Machine-learning estimates, not calculations

1. Na(100)/cubic NbN(100) interface: ML-estimated r²SCAN+rVV10 work of separation 0.64 J/m²
2. ZrB2(0001)/CaTiO3(001) interface: ML-estimated r²SCAN+rVV10 (remark: this method failed a lab check: work of separation) work of separation 2.65 J/m²